TlInP2O8 (Cmm2) by ML-r²SCAN+rVV10 → electron effective mass 0.48 m_0
cubic CeGa2 intermetallic (Fd-3m) by ML-DFT (r2SCAN) → bulk modulus B0 72 GPa
triclinic Ba2CdGe2SnSr2Te8 (P-1) by ML-r²SCAN+rVV10 → electron effective mass 0.44 m_0
tetragonal silver tetrafluoroaurate (AgAuF4) (I4/mcm), S replacing F (S_F) by ML-r²SCAN with HSE06 band edges (remark: further charges may be stable) → (1-/0) charge transition level above the VBM 1.89 eV
gold (Au), As in dilute solid solution by ML-DFT (r2SCAN) → solution enthalpy referenced to the pure solute element 0.94 eV
Cd(0001)/La2SiO5(100) by ML-r²SCAN+rVV10 with HSE06 band edges → n-type Schottky barrier height 2.55 eV
tetragonal AsBHf2O8 (I-4) by ML-DFT (r2SCAN) → bulk modulus B0 245 GPa
orthorhombic Sr3Pd2Ga3 intermetallic (Cmcm) by ML-DFT (r2SCAN) → ωp 3.11 eV
a-Al2O3-Ta2O5 (47 mol% Ta2O5, balance Al2O3) by ML-r²SCAN with HSE06's shift (remark: a learned potential made the glass; this method failed a lab check) → estimated optical band gap (Tauc) 4.90 eV
WZn2 (I4/mmm) by ML-r²SCAN, from the Fermi surface → average plasma frequency 5.37 eV
Co on 4H-SiC(000-1) by ML-DFT (r2SCAN) → interfacial energy 2.48 J m-2
cubic Rb2Ni4Mo8O29 (rubidium nickel molybdenum oxide) (Fm-3m) by ML-hybrid DFT (HSE06) → estimated energy gap 4.47 eV
orthorhombic Fe13Ni4Ag3Ge2 (iron nickel silver germanide) (Fddd), (Fe_Ag + Ag_Fe) defect complex, charge: 0 by ML-DFT (r2SCAN) → close anti-site pair energy 0.08 eV
Ra4Ca2Si6O12(CN2)3N2 (P-1) by ML-PBE0 → ε(0) 9.4
KLaTe2(0001) grown on PdS(110), fit 2 by ML-r²SCAN+rVV10 with HSE06 band edges → barrier height for holes going from KLaTe2 to PdS 1.01 eV
cubic B2O6OsZn (Fm-3m), (111) facet, from the bulk band edges by ML-DFT (r2SCAN) → ionization potential (IP) 5.25 eV
orthorhombic Ra3Ga4Fe8O21 (radium gallium iron oxide) (Amm2) by ML-r²SCAN+U and HSE06 → clamped-ion dielectric permittivity ε(∞) 4.00
a-Ge45Te41Ga11Se3 by ML-r²SCAN+rVV10 (remark: a learned potential made the glass) → ΔE_form -0.01 eV atom⁻¹
trigonal Mg2ZnO3 (magnesium zinc oxide) (P-3m1), (10-13) facet by ML-DFT (r2SCAN) → surface formation energy 1.32 J m-2
orthorhombic Y3PtRh3 intermetallic (Imm2) by ML-DFT (r2SCAN) → elastic shear modulus 35.4 GPa
CoAl(110) on MgCO3(10−14) (calcite structure) by ML-r²SCAN+rVV10 (remark: this method failed a lab check) → work of separation 0.44 J m-2
monoclinic Cs2TlNd3Te6 (cesium thallium neodymium telluride) (C2/m) by ML-DFT (r2SCAN) → elastic shear modulus 15.4 GPa
tetragonal PdPt2Au intermetallic (P4/nmm) by ML-DFT (r2SCAN) → formation energy per atom -0.01 eV atom⁻¹
monoclinic ReAu intermetallic (P21/m), (10-1) facet by ML-DFT (r2SCAN) → r²SCAN ΔE_ads(H) -0.18 eV